Estimates for ideal, clean interfaces

[ML-r2SCAN+rVV10] orthorhombic NbB(001)/fcc Th(111) junction: work of separation (WoS) = 3.37 J/m2
[ML-r2SCAN+rVV10] hcp Tl(10-10)/M'-GdTaO4(001) junction (remark: this method failed a lab check: work of separation): work of separation (WoS) = 0.5 J/m2
[ML-r2SCAN+rVV10] orthorhombic HfSi(001)/trigonal MgBe2N2(0001) junction (remark: this method failed a lab check: work of separation): work of separation (WoS) = 1.03 J/m2
[ML-r2SCAN+rVV10] P42/n Nb3Si(110) on R-3 MgTiO3(10-14) (remark: this method failed a lab check: work of separation): work of separation (WoS) = 2.19 J/m2